A fitted model's guesses for materials that may not exist (not first-principles results)

With ML-r²SCAN+rVV10 with HSE06 band edges, we obtain for a Pcca BiGaO$_{3}$ (100)/Fd$\bar{3}$m Gd$_{2}$Ti$_{2}$O$_{7}$ (100) junction (remark: 4f levels left out) a valence offset (film less substrate) of 0.83 eV. With ML-r²SCAN+rVV10, we obtain for Ag$_{2}$MgSnTe$_{4}$ [I$\bar{4}$] a bulk modulus of 42.0 GPa. With ML-r²SCAN+rVV10 with HSE06 band edges, we obtain for Fm-3m ThGe(100) on P21/c NdCuS2(110) (remark: this method failed a lab check; 4f levels left out) an electron barrier of 0.67 eV. Calculations on interstitial H in Ge5Si11 [P1] (in the growth that favours it most) with ML-r²SCAN with HSE06 band edges (remark: further charges may be stable) yield a formation energy with Fermi level in mid gap of 2.12 eV. Calculations on the a-HfSiO$_{4}$/BeFe interface with ML-r2SCAN meta-GGA (remark: a learned potential made the glass; this method failed a lab check) yield an effective work function of 4.07 eV. With ML-HSE06+D3, we obtain for NaAlGeSe$_{4}$ [I222] a predicted band gap of 2.53 eV. With ML-r2SCAN meta-GGA, we obtain for IrRh on amorphous HfO2 with 2 O/nm² between them (remark: a learned potential made the glass; this method failed a lab check) an effective work function of 5.09 eV. Calculations on NiZnGe [P4$_{2}$/mmc] with ML-r²SCAN+rVV10 yield a bulk modulus of 128 GPa. With ML-r2SCAN meta-GGA, we obtain for ordered Ge$_{0.8}$Sn$_{0.2}$Se$_{0.4}$S$_{0.6}$ [P4/nmm] a bulk modulus of 35.0 GPa. Calculations on In and La on each other's sites in LaIn3 [I4/mmm] (charge: 0) with ML-r2SCAN meta-GGA yield an energy to exchange two nearby atoms of 1.97 eV. Calculations on bilayer NiGa$_{2}$Te$_{4}$ with ML-r²SCAN+rVV10 (remark: this method failed a lab check) yield a work of separation of 0.284 J/m². With ML-r2SCAN meta-GGA, we obtain for the (01$\bar{1}$1) surface plane of Ni$_{2}$Mn$_{5}$Co$_{2}$Al$_{3}$ [P$\bar{3}$m1] a surface energy of 2.16 J/m2.